Neural-network predictions for possibly hypothetical materials:

Compound	Space group	Functional	Strongest IR peak position [cm⁻¹]
Fr1 H2 O4 P1	P2$_1$	ML-r²SCAN	2937
In7AsP6	I-4m2	ML-r²SCAN+rVV10 and r²SCAN	294